- Mg4TiTe2Se7 in Cm: ML-r2SCAN+rVV10 and r2SCAN highest polar longitudinal frequency 326 cm-1
- K5ZrTaO11 in C2/c: ML-r²SCAN highest polar longitudinal frequency 928 cm-1